ML-DFT-r2SCAN predicts that Sb2OC2 in Cmc2_1 (temperature: 300 K) has a phonon thermal conductivity of the isotopically pure crystal of 18.7 W/m-K.
ML-DFT-r2SCAN gives Y5Ni2In4 in Pbam an intraband plasma frequency of 2.91 eV.
ML-DFT-HSE06 predicts that the (001) surface of Sr3Pb2O7 in I4/mmm (from the bulk band edges) has a valence band maximum below the vacuum level of 5.34 eV.
ML-r2SCAN+rVV10 gives ScIn2GaS6 in C2/c a modulus of rigidity of 20.4 GPa.